| crystal | method | remark | result |
|---|---|---|---|
| CdCN2(01-12) with a GaSb(111)A overlayer, lattice match 2 | ML-r2SCAN+rVV10 with HSE06 band edges | - | ΔE_v (GaSb relative to CdCN2) 1.92 eV |
| Zr5Te6(10-10)/PbO(100) | ML-r2SCAN+rVV10 | this method failed a lab check | W_sep 0.27 J/m^2 |